Calculated results with some random noise added

Task: estimate the approximate r2SCAN result for Re substituting Au and migrating via a Au vacancy in fcc Au.
Answer: diffusion barrier (in all three dimensions) 0.93 eV

Q: What does approximate HSE06 give for P substituting Si and migrating via a Si vacancy carrying total charge +1 in SiC (4H) (remark: The program warned of excitonic_instability at the lowest form or on the highest hop, so an electronic state may not be the lowest; At the highest saddle the closed shell isn't the lowest electronic state; If the spin changes on the way, to 2 unpaired electrons, the barrier in r2SCAN could be as low as 5.53 eV; If the spin changes on the way, to 2 unpaired electrons, the barrier in HSE06 could be as low as 6.24 eV)?
A: The energy barrier for diffusion (excluding formation) (within the (0 0 1) plane) is 7.26 eV.

Q: What does approximate r2SCAN give for diffusing B interstitials in the +3 charge state in LaAlO3 (rhombohedral)?
A: The hopping barrier for long-range diffusion (within the (0 0 1) plane) is 1.8 eV.

Task: estimate the approximate r2SCAN result for mobile interstitial Ni with charge +2 in TiO2 in I41/amd (anatase, unpaired electrons: 2).
Answer: hopping barrier for long-range diffusion (in all three dimensions) 0.79 eV

Q: What does approximate r2SCAN give for interstitially diffusing Ca in charge state +2 in Ga2O3 in C2/m (β-phase)?
A: The migration barrier (along [0 1 0]) is 0.55 eV.

Task: estimate the approximate r2SCAN result for diffusing Mo interstitials carrying total charge +2 in GaAs in F-43m (zinc-blende, unpaired electrons: 2) (remark: If the spin changes on the way, to 4 unpaired electrons, the barrier in r2SCAN could be as low as 1.17 eV; If the spin changes on the way, to 4 unpaired electrons, the barrier in HSE06 could be as low as 1.20 eV).
Answer: hopping barrier for long-range diffusion (in all three dimensions) 1.35 eV

Q: What does approximate HSE06 give for Ga migration by the vacancy mechanism in GeO2 in P42/mnm (rutile, on Ge's site, paired with a vacancy of Ge, charge -5) (remark: The guest and the vacancy have formal charges of one sign, so they may repel, and be kept together only by the definition)?
A: The migration barrier (along [1 -1 0]) is 2.5 eV.

Q: What does approximate r2SCAN give for Co_i in the 0 charge state in Hf0.5Zr0.5O2 in hafnia's polar orthorhombic form, with Hf and Zr in alternate (001) planes (unpaired electrons: 1)?
A: The activation energy for migration (along [1 0 0]) is 1.59 eV.